Estimates, from a fitted model

props['CsF3Mg [Pm-3m]']['ML-estimated electronic dielectric constant'] = '2.0'